{"formula": "cubic RbF(100) on orthorhombic RuAs₂(001), coincidence cell 2", "xc": "ML-r2SCAN+rVV10 with HSE06 band edges", "VBM of RbF relative to RuAs₂ [eV]": -4.22}